Estimated by a model fitted to DFT

crystal	method	remark	work of separation [J/m^2]
film of CsCl-type TmTl(110) on hexagonal NiSb(10-11)	ML-predicted r²SCAN+rVV10	-	2.54
CuZn(110)/Sn-ended 211 MAX-structured Ti2SnC(0001) interface	ML-predicted r²SCAN+rVV10	this method has passed no lab check, and failed one on pairs that react	1.94
Zn(0001)/ruthenium diboride-structured RuB2(210) interface	ML-predicted r²SCAN+rVV10	this method has passed no lab check, and failed one on pairs that react	2.27
Ga(010) on YTaO4(−111) (M′-fergusonite structure)	ML-predicted r²SCAN+rVV10	this method failed a lab check: a work of adhesion's change between two substrates	0.62
film of mullite-type Bi2Al4O9(100) on cubic KZnF3(110)	ML-predicted r²SCAN+rVV10	-	0.66
Pm-3m ScPt3(100) on Fm-3m MgS(100)	ML-predicted r²SCAN+rVV10	this method failed a lab check: work of separation	1.36
film of tetragonal YSi2(001) on MAX-phase Zr2InN(0001)	ML-predicted r²SCAN+rVV10	-	3.83
film of trigonal Pr2O2S(01-11) on monoclinic GdNbO4(110)	ML-predicted r²SCAN+rVV10	-	1.15
film of hexagonal InGaO3(0001) on rhombohedral CrGeTe3(0001)	ML-predicted r²SCAN+rVV10	-	0.32
P-62m Yb3Si5(10-11) on P63mc CdS(11-20)	ML-predicted r²SCAN+rVV10	this method failed a lab check: work of separation	1.34
film of rhombohedral Al2O3(0001) on rhombohedral BaSnF6(11-20)	ML-predicted r²SCAN+rVV10	-	0.7
film of hcp Lu(10-11) on CsCl-type TbZn(110)	ML-predicted r²SCAN+rVV10	-	2.4
I4/mmm TiH2(112) on Fd-3m PrMg2(100)	ML-predicted r²SCAN+rVV10	-	1.8
film of tetragonal Mo5Si3(100) on tetragonal Ta2Si(101)	ML-predicted r²SCAN+rVV10	-	4.55
film of tetragonal ZrS(001) on tetragonal PdHg(110)	ML-predicted r²SCAN+rVV10	-	0.94
film of cubic HoTe(100) on half-Heusler TmNiSb(110)	ML-predicted r²SCAN+rVV10	this method failed a lab check: work of separation	1.43
film of zinc-blende ZnTe(100) on trigonal MgCl2(0001)	ML-predicted r²SCAN+rVV10	-	0.17
Ce(111)/β-NaFeO2-structured LiGaO2(100) interface	ML-predicted r²SCAN+rVV10	this method failed a lab check: a work of adhesion's change between two substrates	2.38
film of tetragonal Pt3Ge(112) on cubic ZnS(110)	ML-predicted r²SCAN+rVV10	this method failed a lab check: work of separation	1.28
film of chalcopyrite CaGeN2(110) on orthorhombic BaSi2O5(100)	ML-predicted r²SCAN+rVV10	-	0.69
Pnma Ni3B(010) on Pm-3m AuZn(100)	ML-predicted r²SCAN+rVV10	-	3.98
film of cubic NbO(100) on cubic PbSe(100)	ML-predicted r²SCAN+rVV10	this method failed a lab check: work of separation	1.92
P6/mmm TiB2(10-12) on I4/mmm TiGa3(001)	ML-predicted r²SCAN+rVV10	-	3.62
I4/mcm Ni2B(101) on Fdd2 Ba3P4(010)	ML-predicted r²SCAN+rVV10	this method failed a lab check: work of separation	1.95